Surrogate-model predictions for known or invented materials (not calculations)

[ML-r2SCAN+rVV10] Ca2N/monolayer phosphorene: unrelaxed work of adhesion = 1.83 J/m²
[ML-r2SCAN with HSE06 band edges] NiP3 on diamond(111) (remark: this method failed a lab check): ΦBn = 4.08 eV